Estimated by a model fitted to DFT

According to estimated r²SCAN+rVV10, P4/nmm BaHCl(101) on Fm-3m LiBr(100) has an ideal work of separation of 0.32 J/m2.
According to estimated r²SCAN+rVV10, PtAl(110) with a TbZn(110) overlayer has an ideal work of separation of 3.33 J/m2.
At the estimated r²SCAN+rVV10 level, LaPt2(100) with an Y2BiO2(001) overlayer shows an ideal work of separation of 2.51 J/m2.
At the estimated r²SCAN+rVV10 level, Pnma Ir3Si4(100) on Pm-3m VTc(100) shows an ideal work of separation of 5.53 J/m2.
According to estimated r²SCAN+rVV10, LaScO3(001) with an YPtSb(110) overlayer has an ideal work of separation of 1.24 J/m2.
According to estimated r²SCAN+rVV10, the interface between Pd(111) and ZrSi(111) (FeB type) (remark: this method has passed no lab check, and failed one on pairs that react) has an ideal work of separation of 4.06 J/m2.
According to estimated r²SCAN+rVV10, LaOF(001) with a Ta2Si(101) overlayer (remark: this method failed a lab check: work of separation) has an ideal work of separation of 1.51 J/m2.
According to estimated r²SCAN+rVV10, Fd-3m Si(110) on Fm-3m K2Pt(110) has an ideal work of separation of 1.79 J/m2.
At the estimated r²SCAN+rVV10 level, Ta5Si3(110) with a Ni3Si(111) overlayer shows an ideal work of separation of 4.51 J/m2.
According to estimated r²SCAN+rVV10, Ti(0001) on Al-ended Ti2AlN(0001) (211 MAX structure) (remark: this method has passed no lab check, and failed one on pairs that react) has an ideal work of separation of 3.92 J/m2.
According to estimated r²SCAN+rVV10, the interface between Ce(111) and La2O3(0001) (A-type sesquioxide type) (remark: this method failed a lab check: a work of adhesion's change between two substrates) has an ideal work of separation of 1.28 J/m2.
At the estimated r²SCAN+rVV10 level, Pm-3m HoMg(100) on P63/mmc Ti(0001) shows an ideal work of separation of 2.91 J/m2.